amorphous Si₅₂N₄₀O₈ (ρ = 2.504 g/cm³)
functional: ML-r²SCAN+rVV10
remark: a learned potential made the glass
tensile modulus: 160 GPa